Estimates, from a fitted model

Columns: ML-estimated melting point [K]; ML-estimated thermal conductivity [W/mK]; ML-estimated Young modulus [GPa]; ML-estimated ΔH_f [eV/atom]
Rb₂ZnGe₅O₁₂ is 1300 2.2 88 -2.01
KCdH₃ is 610 2.2 38.0 -0.13
LaPS4 is 1300 1.6 48.8 -1.34
CsAlH₄ is 520 2.2 13.8 -0.31
AsRh2 (P4/nmm) is 1600 25 175 -0.46
Sc₈C₉Se₃ is 2100 13 164 -0.86
Se₀.₈₉Te₀.₁₁ is 550 1.1 30.9 0.00
Ba₃P (P6₃/mcm, hexagonal) is 980 4.0 13.1 -0.69